Provenance: each value below was estimated by a machine-learned model emulating the named method, and none was calculated or measured. Some random noise has been added.

Result for the 1NN complex of one Hf atom in an interstitial position with P substituting for Si in SiGe, ordered as zinc blende (the real alloy is random) (remark: all defects neutral), surrogate HSE06 level, defect-defect binding energy: 0.4 eV.
In the surrogate r2SCAN description of a single Co interstitial at the boundary between Si(001) and a film of TiAl2 (remark: an idealized interface), the best-site segregation energy (interface minus semiconductor interior) is -2.3 eV.
As for the interface between Ag(111) and α-MoB-type WB(112) containing an amount of Cl equivalent to 0.19 ML (remark: this method has passed no lab check, and failed one on pairs that react), the interfacial work of separation (both surfaces relaxed, impurity retained by the one that binds it more strongly) with surrogate r2SCAN+rVV10 comes out at 1.21 J/m2.
Surrogate r2SCAN relaxed work of separation (cost per unit area of detaching the film, with the impurity on the more favourable face) for ζ-Fe2N-type Mo2C(111) covered first with a sheet density of 8.8e14 C atoms per cm² and then with RuAl(110) (remark: not checked against measurements): 3.3 J/m2.
The surrogate HSE06 value of the pair binding strength (energy by which the neutral pair lies below its separate neutral constituents) for an interstitial Sc atom in the first coordination shell of a single Mo atom replacing Hf in hafnon, HfSiO4 is about 6.02 eV.
For reference, the surrogate r2SCAN minimum segregation energy (interface minus semiconductor interior, at the most favourable site) for an interface between ZrGe2 and Ge(001) containing interstitial F (remark: an idealized interface) is about -1.7 eV.
For a system consisting of substitutional Te on the Si site at an interface site in the Gd/Si(001) stack (remark: an idealized interface), the surrogate r2SCAN segregation energy (minimum dopant energy over interface sites minus its energy within the semiconductor) is -3.5 eV.
System: the Ag(111)/rutile-type GeO2(101) interface after the addition of 13.0 atoms/nm² of O (remark: this method failed a lab check: a work of adhesion's change between two substrates); functional: surrogate r2SCAN+rVV10; interfacial work of separation: 0.7 J/m².
